A fitted model's guesses for possibly hypothetical materials

We ran ML-r²SCAN+U+rVV10 on Rb3V2Cl9 in P63/mmc and found that its electron effective mass along c is 12.4 m₀.
We ran ML-r²SCAN on Y2B2Pd5Ru2W3 in P3m1 and found that its resistivity–mean free path product along the worst axis is 33.3 ×10⁻¹⁶ Ω m².
When CsPrMo2O8 in P2/c (T/K = 300) is calculated with ML-r²SCAN, the isochoric heat capacity per unit volume is 1.85 MJ/(m³ K).
When a MgNi4O5(010) slab in Immm (from the bulk band edges) is calculated with ML-r²SCAN+U, the CBM depth below vacuum is 1.55 eV.